Estimates, from a fitted model

Columns: ML-estimated mean atomic volume [Å³]; ML-estimated room-temperature thermal conductivity [W/m·K]
Pna21 SbClOF8 = 15.33 0.96
Ba3Y2Zn5O11 = 14.54 2.12
K2Si3P3 = 24.3 5.6
GdCu4Cl = 16.14 18.4
AgF6Br = 15.80 0.71
GaV3H2O10 = 12.03 2.07
As2Cl10N3SbSe = 26.9 0.70
Ge7BH6O3F (P-1, No. 2) = 14.78 1.51
CsLiMoTa2O9 = 15.01 1.30
BeCuAs = 13.38 6.9
KGdZnTe3 = 33.2 0.94
K3V7Pb2O21 = 16.06 1.48
Na5Bi4Si4O16F = 13.55 1.19
Rb2HfSb2I6Br6 = 39.0 0.316
NbNaO4 = 13.69 1.78
CaGaLiN2 = 11.78 6.8
Sm3As3O14 = 13.53 5.1
Ba4Ta2GeSe2S9 = 26.0 0.64
LuGdHgSe3 (Pnma, No. 62) = 26.5 0.89
TeWNF0.8Cl3.2I5 = 32.3 0.57
P21/c MnSiC5Br3O5 = 21.4 2.43
V2GeAl2 = 14.65 5.7
K2CuP2W2O13 = 13.80 2.28
potassium tetrafluoroindate = 15.87 2.77
Lu3GaFeS7 = 20.2 1.49
Ba2MoO3F4 = 15.77 1.61
CeB2Rh2N = 12.35 8.5
MgCr0.7Rh1.3O4 = 10.51 7.3
Ca3ReCl3 = 26.3 1.72
TaSe1.91Te0.09 = 22.2 4.26
Ag3Cu4Se4 = 18.54 0.52
C6H5O2NbW3 = 9.96 10.9